formula	space group	theory	result
B4H6Br2O4	#2	ML-r²SCAN+rVV10	elastic tensor component C13 9 GPa
Ba4Ir3Ag	#6	ML-DFT-r2SCAN	imaginary part of the interband dielectric function at 1.25 eV 16.8